Approximate values from a learned model for possibly hypothetical materials (not calculations):

We ran ML-hybrid DFT (HSE06) on the (11-20) surface of SmAgSe2 (P63/mmc) (from the bulk band edges) (remark: 4f levels left out) and found that its ionization energy is 5.46 eV.
When the MgNa2BaH6(001) surface (Pnma) (from the bulk band edges) is calculated with ML-DFT (r2SCAN), the ionization energy is 4.48 eV.